Estimates, from a fitted model

ML-estimated thermal conductivity [W/(m K)]
B4Pd3: 28.1
Ni7C3: 22.5
NbNi6: 33.1
Bi2Br13InK4: 0.297
CdSnAsP: 4.52
Ce3Sn13Ru4: 3.28
Al5AgSe8: 1.46
Nb4SiS4: 3.45
Na2Si2Zn3S8: 1.59
BiRuO4: 3.23
Cu0.9Pd0.1Cl: 0.61
Cd5CoSe4S2: 1.54
Cs2FeSe2 (Ibam, #72): 0.87
Na2Hg2Te3O12: 2.14
Si0.95Au0.05: 18.7
Mg5Te4S: 3.11
CaMn(SiSe3)2: 1.42
KTi2YO6: 2.86
ZnS3Se: 1.50
SrSc2Se4: 1.85
Ga0.57B0.43N: 21.3
Cr2CdTe4: 2.19
SrGdClO2 (Cmcm, #63): 2.17
Fe3SnP5Se15: 2.90